# A fitted model's guesses for materials that may not exist

rhombohedral MgCd₄S₅ (R3m, no. 160); ML-r²SCAN+rVV10 and r²SCAN; maximum k_t² 2.1 %
tetragonal CrSnMoO₆ (P4₂nm, no. 102); ML-r²SCAN+U and HSE06; maximum k_t² 0.1 %
monoclinic Ta₂I₃Cl₃O₂ (C2, no. 5); ML-r²SCAN+rVV10 and r²SCAN; maximum k_t² 7.7 %
GdLa7O12 (I212121); ML-r²SCAN and HSE06; maximum k_t² 0.0 %
rhombohedral CaCd₄Se₅ (R3m, no. 160); ML-r²SCAN+rVV10 and r²SCAN; maximum k_t² 1.4 %
tetragonal SOCl₄ (I4, no. 79); ML-r²SCAN+rVV10 and r²SCAN; maximum k_t² 2.4 %
hexagonal La₄MnOTe₆ (P6₃mc, no. 186); ML-r²SCAN and HSE06; maximum k_t² 1.3 %
trigonal LaGeTeO₆ (P312, no. 149); ML-r²SCAN+U and HSE06; maximum k_t² 0.2 %
rhombohedral Al₃₂CdHg₇As₃₂Se₈ (R3m, no. 160); ML-r²SCAN+rVV10 and r²SCAN; maximum k_t² 0.2 %
LiPN2 (I-42d); ML-DFT (r2SCAN); maximum k_t² 1.3 %
tetragonal Cs₂AuH₅ (I4mm, no. 107); ML-DFT (r2SCAN); maximum k_t² 1.5 %
Cd2SeTe (I-42d); ML-r²SCAN+rVV10 and r²SCAN; maximum k_t² 0.4 %
rhombohedral SrMg₂Bi₆Pt₃O₁₈ (R3, no. 146); ML-r²SCAN and HSE06; maximum k_t² 24.3 %
AgCuCdSiS4 (I-4); ML-DFT (r2SCAN); maximum k_t² 1.2 %
triclinic Dy₁₁Y₅O₂₄ (P1, no. 1); ML-DFT (r2SCAN); maximum k_t² 0.0 %
cubic MnSbTe (P2₁3, no. 198); ML-DFT (r2SCAN); maximum k_t² 0.2 %
Bi2Te3 (P63mc); ML-r²SCAN+rVV10 and r²SCAN; maximum k_t² 0.9 %
triclinic Sc₄Ge₃O₁₂ (P1, no. 1); ML-DFT (r2SCAN); maximum k_t² 1.1 %
orthorhombic SrSmGaO₄ (Pna2₁, no. 33); ML-DFT (r2SCAN); maximum k_t² 0.3 %
Ba3Zn3(TeO6)(AsO4)2 (P1); ML-DFT (r2SCAN); maximum k_t² 3.0 %
Gd7ScO12 (I212121); ML-r²SCAN and HSE06; maximum k_t² 0.0 %
CaCoSeO6 (P312); ML-PBEsol+U; maximum k_t² 0.2 %
orthorhombic Al₃Si₄Sb₃ (Pca2₁, no. 29); ML-DFT (r2SCAN); maximum k_t² 0.0 %
orthorhombic YBO₂S (Cmc2₁, no. 36); ML-DFT (r2SCAN); maximum k_t² 0.1 %
orthorhombic Sr₂Si₅N₈ (Pmn2₁, no. 31); ML-DFT (r2SCAN); maximum k_t² 0.1 %
orthorhombic Ba₂ScInTe₅ (Cmc2₁, no. 36); ML-r²SCAN+rVV10 and r²SCAN; maximum k_t² 0.7 %
hexagonal Tm₃BeCrS₇ (P6₃, no. 173); ML-r²SCAN and HSE06; maximum k_t² 3.5 %
orthorhombic CdAlF₅ (C222₁, no. 20); ML-DFT (r2SCAN); maximum k_t² 0.8 %
tetragonal CaTiV₂O₈ (I4̄m2, no. 119); ML-DFT (r2SCAN); maximum k_t² 0.2 %
tetragonal SnGaTcS₄ (I4̄, no. 82); ML-DFT (r2SCAN); maximum k_t² 0.5 %
monoclinic NbV₆Cl₃O₁₆ (P2, no. 3); ML-r²SCAN+rVV10 and r²SCAN; maximum k_t² 5.0 %
tetragonal CuInGeSe₄ (I4̄, no. 82); ML-r²SCAN+rVV10 and r²SCAN; maximum k_t² 0.6 %